Estimates only: a machine-learned model predicted what each named method would give, and no value below is a calculation or measurement. Some random noise has been added.

When one Mg atom in place of a host Si atom at the interface between a-TiO2 and Si (001) (remark: an idealized interface; a learned potential made the glass) is treated with ML-estimated r2SCAN, the dopant segregation energy is -2.73 eV.
Checked the ML-estimated r2SCAN work of separation after relaxation for NbSi2 (11-21) (C40 structure) covered first with a sheet density of 6.0e14 C atoms per cm² and then with Ag (001) (remark: not checked against measurements) and got 1.53 J m-2.
With exchange and correlation described by ML-estimated r2SCAN, the interface segregation energy for a single Na interstitial at the interface of Si (001) with an overlayer of a-Ga2O3 (remark: an idealized interface; a learned potential made the glass) is -3.6 eV.
What does ML-estimated HSE06 give for the E_bind (neutral defects, energy cost of separating the pair) of interstitial Cl next to interstitial Cl in diamond-cubic Ge (Fd-3m)? -0.1 eV.
For V (110) bonded to LiTaO3 (10-10) (lithium niobate structure) with Cr impurities at 6.4e14 cm⁻² in between (remark: not checked against measurements), we find the ML-estimated r2SCAN relaxed separation work to be about 1.8 J m-2.
[ML-estimated HSE06] The binding energy (positive if they attract) (between neutral defects) for the complex formed by Cu substituting for Ti and the F interstitial (Cu_Ti–F_i) in anatase TiO2 (I4_1/amd, #141) is 0.1 eV.
The ML-estimated HSE06 functional places the interstitial binding energy (relative to the existing neutral cluster and a distant neutral interstitial, positive if bound) for an interstitial O atom trapped by a vacancy whose nearest neighbours include two Zn in diamond cubic elemental silicon (Fd-3m) at 2.6 eV.
In ML-estimated r²SCAN+rVV10, the work of separation after relaxation associated with the Ta (110)/HfO2 (001) (tetragonal zirconia structure) interface with O at 0.60 monolayer coverage (remark: this method failed a lab check: a work of adhesion's change between two substrates) is 1.9 J m-2.
According to ML-estimated r2SCAN, the interfacial segregation energy for a single Ru interstitial at the junction of ScSb and Si (001) (remark: an idealized interface) equals about -1.6 eV.
At the ML-estimated r²SCAN+rVV10 level, the work of adhesion (energy per area to part the interface into relaxed surfaces, leaving the impurity where the energy is lower) for an interface holding 3.5 atoms/nm² of O between Cu (111) and TeO2 (101) (paratellurite structure) (remark: this method failed a lab check: a work of adhesion's change between two substrates) is about 0.8 J m-2.
For Mn on Si's site next to interstitial Al in diamond cubic Si (Fd-3m), the ML-estimated HSE06 complex binding energy for neutral pair from neutral constituents (positive = bound) is 2.6 eV.
Within ML-estimated r²SCAN+rVV10, the interfacial work of separation for CaF2 (111) (fluorite structure) covered first with N at 6.9 atoms per nm² and then with Ir (001) (remark: this method failed a lab check: a work of adhesion's change between two substrates) comes to 0.5 J m-2.
In the case of the Ir (001)/Li2CO3 (001) (zabuyelite structure) stack with Si at 6.8 atoms per nm² between the layers (remark: this method failed a lab check: a work of adhesion's change between two substrates), the relaxed adhesion energy (work per area to split the interface, minimized over which surface keeps the impurity) from ML-estimated r²SCAN+rVV10 is 0.42 J m-2.
